Formula & Theory & Estimated first layer's gap [eV] \\
\hline
Al$_{0.25}$In$_{0.75}$As/In$_{0.8125}$Ga$_{0.1875}$As$_{0.625}$P$_{0.375}$ heterojunction, coherently strained to (001)-oriented InP & ML-HSE06 + SOC & 0.89 \\